Estimates for ideal, clean interfaces

Formula	Method	Remark	Interfacial work of separation [J/m^2]
MgCu2-type YNi2(111) on top of rhombohedral Ba3Nb2O8(0001)	ML-estimated r2SCAN+rVV10	this method failed a lab check: work of separation	1.5
orthorhombic platinum silicide (101) on top of cubic LuPd(110)	ML-estimated r2SCAN+rVV10	-	3
hexagonal zirconium diboride (0001) on top of monoclinic Pt5Se4(001)	ML-estimated r2SCAN+rVV10	-	3.6
zinc(0001) deposited on O-terminated delafossite-type PtCoO2(0001)	ML-estimated r2SCAN+rVV10	this method has passed no lab check, and failed one on pairs that react	2.7
tetragonal tungsten disilicide (001) on top of trigonal Hf2N2S(0001)	ML-estimated r2SCAN+rVV10	this method failed a lab check: work of separation	2.2
Fm-3m Co2MnSi(110) on Fd-3m Ge(110)	ML-estimated r2SCAN+rVV10	this method failed a lab check: work of separation	3
orthorhombic platinum silicide (100) on top of orthorhombic zinc monoarsenide (010)	ML-estimated r2SCAN+rVV10	this method failed a lab check: work of separation	1.8
Fm-3m ZrN(100) on P-3m1 MgAl2C2(10-11)	ML-estimated r2SCAN+rVV10	this method failed a lab check: work of separation	2.3
hexagonal molybdenum mononitride (11-20) on top of hexagonal niobium diboride (11-20)	ML-estimated r2SCAN+rVV10	-	3.5
F-43m BN(110) on Fm-3m CsF(100)	ML-estimated r2SCAN+rVV10	-	0.4
CsCl-type YAg(110) on top of L12 trinickel silicide (110)	ML-estimated r2SCAN+rVV10	-	4.1
cubic gallium antimonide (110) on top of tetragonal mercuric iodide (001)	ML-estimated r2SCAN+rVV10	-	0.2
tetragonal BaNb4O6(001) on top of rhombohedral potassium lanthanum sulfide (10-14)	ML-estimated r2SCAN+rVV10	this method failed a lab check: work of separation	1.8
orthorhombic aluminum tantalate (010) on top of cubic rubidium auride (110)	ML-estimated r2SCAN+rVV10	-	0.7
cubic tetrairon nitride (110) on top of orthorhombic perovskite gadolinium orthogallate (100)	ML-estimated r2SCAN+rVV10	this method failed a lab check: work of separation	2.3
tetragonal ditantalum boride (001) on top of cubic calcium(110)	ML-estimated r2SCAN+rVV10	-	2.1
F-43m ScNiBi(100) on Pnma PbCl2(100)	ML-estimated r2SCAN+rVV10	-	1
rhombohedral NaHoS2(0001) on top of hexagonal SrIn2P2(0001)	ML-estimated r2SCAN+rVV10	-	0.9
Fm-3m YH2(111) on F-43m InAs(100)	ML-estimated r2SCAN+rVV10	this method failed a lab check: work of separation	1.4
1T-PtTe2(0001) on top of monoclinic Pt6Si5(001)	ML-estimated r2SCAN+rVV10	-	1.4
tetragonal NbRu(101) on top of trigonal germanium dioxide (01-11)	ML-estimated r2SCAN+rVV10	this method failed a lab check: work of separation	3.3
P63/mmc Sr(10-11) on P63mc GaN(10-10)	ML-estimated r2SCAN+rVV10	this method failed a lab check: work of separation	1.8
Im-3m W(111) on Pnma BaI2(001)	ML-estimated r2SCAN+rVV10	this method failed a lab check: work of separation	0.8
Fm-3m NdTe(100) on R-3c Ga2O3(0001)	ML-estimated r2SCAN+rVV10	this method failed a lab check: work of separation	1.6
Pbcn V2C(110) on Pnma ScAlO3(001)	ML-estimated r2SCAN+rVV10	this method failed a lab check: work of separation	2.6
D019 trititanium aluminide (10-10) on top of fcc copper(100)	ML-estimated r2SCAN+rVV10	-	3.5
Im-3m Na(110) on Fd-3m MgCu2(111)	ML-estimated r2SCAN+rVV10	-	1.3
cubic magnesium ditelluride (100) on top of tetragonal manganese(II) fluoride (100)	ML-estimated r2SCAN+rVV10	-	0.7
Pm-3m Cu3Au(100) on Fd-3m Fe3O4(100)	ML-estimated r2SCAN+rVV10	-	1.7
hexagonal close-packed osmium(10-11) on top of hexagonal tungsten diselenide (0001)	ML-estimated r2SCAN+rVV10	this method failed a lab check: work of separation	1.3
I4/mcm Hf2Si(001) on Fm-3m SrS(100)	ML-estimated r2SCAN+rVV10	this method failed a lab check: work of separation	1.1
Im-3m Cr(100) on P63mc InN(10-10)	ML-estimated r2SCAN+rVV10	this method failed a lab check: work of separation	2.4